Rough figures, taken from calculations and perturbed at random

{"formula": "zinc-blende ZnTe", "case": "diffusion of interstitial Na, q = +1", "xc": "approximate DFT-r2SCAN", "3D migration barrier [eV]": 1.01}
{"formula": "zinc-blende GaP", "case": "diffusion of interstitial Ta, q = +2, unpaired electrons: 3", "xc": "approximate DFT-HSE06", "remark": "If the spin changes on the way, to 1 unpaired electrons, the barrier in r2SCAN could be as low as 1.89 eV; If the spin changes on the way, to 1 unpaired electrons, the barrier in HSE06 could be as low as 2.06 eV", "3D migration barrier [eV]": 2.22}
{"formula": "zinc-blende ZnSe", "case": "diffusion of interstitial Br, q = -1", "xc": "approximate DFT-HSE06", "3D migration barrier [eV]": 0.8}
{"formula": "bixbyite Sc₂O₃", "case": "diffusion of interstitial Ru, q = +1, unpaired electrons: 1", "xc": "approximate DFT-r2SCAN", "3D migration barrier [eV]": 2.17}
{"formula": "diamond-cubic Si", "case": "diffusion of interstitial C, q = 0", "xc": "approximate DFT-HSE06", "3D migration barrier [eV]": 0.56}
{"formula": "fcc Ir", "case": "diffusion of Ir-site Ag via Ir vacancies", "xc": "approximate DFT-r2SCAN", "3D migration barrier [eV]": 2.62}
{"formula": "Al2O3", "sg": "R-3c", "case": "Pd migration by the interstitial mechanism, corundum, charge +2, unpaired electrons: 2", "xc": "approximate DFT-r2SCAN", "remark": "If the spin changes on the way, to 0 unpaired electrons, the barrier in r2SCAN could be as low as 2.42 eV; If the spin changes on the way, to 0 unpaired electrons, the barrier in HSE06 could be as low as 2.41 eV", "3D migration barrier [eV]": 3.47}
{"formula": "Y2O3", "sg": "Ia-3", "case": "Ge migration by the interstitial mechanism, bixbyite, charge +4", "xc": "approximate DFT-r2SCAN", "3D migration barrier [eV]": 2.04}